This document contains no calculations or measurements, only machine-learned estimates of what each named method would give. Some random noise has been added.

Estimated HSE06 predicts the binding energy (cost of moving the two defects far apart, all species neutral) for a vacancy left by a missing O atom directly beside Cr at a site normally held by Ge in rutile GeO2 to be 1.54 eV.
If estimated HSE06 is used for a single O atom replacing C and one Cu atom in an interstitial position in adjacent positions in the 3C-SiC lattice, the resulting binding energy (neutral pair relative to its separate neutral parts, positive if bound) is 1.3 eV.
Density functional theory with estimated HSE06 puts the defect-defect binding energy for InP containing Ba substituting for In and substitutional Zr on the In site as nearest neighbours (remark: all defects neutral) at 1.4 eV.
Checked the estimated HSE06 neutral complex binding energy for the 1NN complex of one Ti atom in place of a host B atom with the Pd interstitial in cubic BN and got 1.97 eV.
Question: For the nearest-neighbour configuration of the In_Ge substitutional defect and Cl at a site normally held by O in rutile GeO2, what is the pair binding energy (energy of the isolated neutral defects minus that of the neutral pair) in estimated HSE06? Answer: about 3.5 eV.
For the binding energy (separated minus paired, all defects neutral) of N at a site normally held by O next to interstitial Nb in crystalline InGaZnO4, with Ga and Zn ordered in rows, estimated HSE06 yields 3.7 eV.
Here the binding energy for the nearest-neighbour pair of the C interstitial and Cr at a site normally held by Ti in anatase TiO2 (remark: all defects neutral) is given by estimated HSE06 as 1.1 eV.
For reference, the estimated HSE06 binding energy (cost of moving the two defects far apart, all species neutral) for the nearest-neighbour configuration of substitutional Au on the Cd site and substitutional Zr on the Cd site in CdTe (F-43m) is about 2.0 eV.
Property: neutral binding energy (referenced to the two isolated neutral defects, positive if pairing is favoured); system: zinc-blende GaP with a single Hf interstitial sitting right next to the Re-on-Ga substitution; estimated HSE06 value: 1.7 eV.
Checked the estimated HSE06 complex binding energy (sum of the two neutral formation energies minus that of the neutral pair) for the 1NN complex of a single Pd interstitial with an interstitial H atom in CeO2 and got about 1.56 eV.
